Estimated by a model fitted to DFT

compound	theory	remark	work of separation [J/m²]
MoN(101̄0) on a LuMg(100) substrate	estimated r²SCAN+rVV10	-	3.56
Pt₂Si₃(101̄0) on a KNbO₃(100) substrate	estimated r²SCAN+rVV10	this method failed a lab check: work of separation	0.69
Ni₂Ge(100) on an IrGe(011) substrate	estimated r²SCAN+rVV10	-	2.49
Fe₃O₄(111) on a MgPd(111) substrate	estimated r²SCAN+rVV10	-	2.12
NaLuS₂(101̄4) on a Ga₂Se₃(010) substrate	estimated r²SCAN+rVV10	-	0.65
I-43d Cu15Si4(100) on I41md NbP(001)	estimated r²SCAN+rVV10	-	3.89
Pt₃Sn(111) on a zircon-structured ScPO₄(100) substrate	estimated r²SCAN+rVV10	this method failed a lab check: a work of adhesion's change between two substrates	0.54
CaMoO₄(001) on a Ca₂Ta₂O₇(100) substrate	estimated r²SCAN+rVV10	-	1.05
Mo₂N(101) on a FeAl₆(111) substrate	estimated r²SCAN+rVV10	-	4.26
Cu₂CdSiTe₄(001) on a MgO(100) substrate	estimated r²SCAN+rVV10	-	0.51
NiTe₂(0001) on a Cr₃C₂(001) substrate	estimated r²SCAN+rVV10	-	2.25
PdHg(101) on an InNbO₄(010) substrate	estimated r²SCAN+rVV10	this method failed a lab check: work of separation	0.83
P63/mmc Ta2AlC(0001) on F-43m ZnSe(100)	estimated r²SCAN+rVV10	this method failed a lab check: work of separation	2.62
Y(0001) on Al-ended LiAlO2(101) (γ-LiAlO2 structure)	estimated r²SCAN+rVV10	this method failed a lab check: a work of adhesion's change between two substrates	2.54
In(101) on SrF2(110) (fluorite structure)	estimated r²SCAN+rVV10	this method failed a lab check: a work of adhesion's change between two substrates	0.34
RbN₃(001) on a KCl(100) substrate	estimated r²SCAN+rVV10	-	0.28
Ar(110) on a TaRuSb(110) substrate	estimated r²SCAN+rVV10	-	0.19
Pm-3m ErMg(100) on Fd-3m HfW2(110)	estimated r²SCAN+rVV10	-	3.68
Im-3m Fe(110) on P63mc CdSe(11-20)	estimated r²SCAN+rVV10	this method failed a lab check: work of separation	1.53
FePt(101) on a Zr₅Al₃C(101̄1) substrate	estimated r²SCAN+rVV10	-	3.41
IrGe(011) on a Ti₃AlN(110) substrate	estimated r²SCAN+rVV10	-	4.4
Pt₂Si(101) on a ThCu₂P₂(101̄1) substrate	estimated r²SCAN+rVV10	this method failed a lab check: work of separation	2.05
MnGa(001) on a CaIn₂P₂(0001) substrate	estimated r²SCAN+rVV10	this method failed a lab check: work of separation	2.13
CuAu(001) on a TmIn₃(100) substrate	estimated r²SCAN+rVV10	-	2.85
Sb(0001) on a fluorite-structured SrF₂(110) substrate	estimated r²SCAN+rVV10	this method failed a lab check: a work of adhesion's change between two substrates	0.22
Hf(0001) on LaPO4(010) (monazite structure)	estimated r²SCAN+rVV10	this method failed a lab check: a work of adhesion's change between two substrates	1.03
Rh₂P(110) on a LiTl(110) substrate	estimated r²SCAN+rVV10	-	2.23
CoGa₃(001) on a TmIn₃(100) substrate	estimated r²SCAN+rVV10	-	2.44
Ru₂Si(100) on a ZrSi₂(021) substrate	estimated r²SCAN+rVV10	-	4.6
Pd(001) on B-ended W2B(001) (CuAl2 structure)	estimated r²SCAN+rVV10	this method has passed no lab check, and failed one on pairs that react	4.44
Pb(111) on a fluorite-structured NiSi₂(111) substrate	estimated r²SCAN+rVV10	this method has passed no lab check, and failed one on pairs that react	1.25
P-4m2 AlInP2(001) [zincblende (100)] on Pm-3m SrTiO3(110)	estimated r²SCAN+rVV10	-	0.78